crystal, symmetry, functional, ΔE_N (RPBE) [eV]
La13Y13Mg6 (10-17) surface, No. 166, ML-RPBE, -2.7